Estimates, from a fitted model

Columns: ML-estimated C_12 [gigapascals]; ML-estimated thermal conductivity k [W/m·K]
RbNa₂AgSO₅ = 30.4, 0.88
Sb₁.₅Cr₀.₅O₃ = 21.6, 1.92
Ta₀.₄₉Mn₂.₅₁ = 62, 10.0
Cr₀.₈₆Ni₀.₁₄ = 93, 7.3
BaYFeCu₀.₅Ni₀.₅O₄.₉₅ = 114, 2.89
Ca₅Al₂Si₄ = 24.2, 4.02
PB₂ (No. 191) = 65, 74
Fe₀.₈₅Al₀.₁₅CO₃ = 107, 3.58
Dy2Zr2O7 = 105, 1.94
Ti2Ga2NiW = 104, 8.2
YbMgRuClO₄ = 72, 4.55
Fe₀.₅₂Ni₀.₄₈ = 113, 143
ZnSn(FeO₃)₂ = 155, 5.6
NiGa₂ = 86, 73
ordered K₀.₅Cs₀.₅Cl (No. 225) = 7.5, 1.51
Mo3Sb5.43Te1.57 = 73, 3.98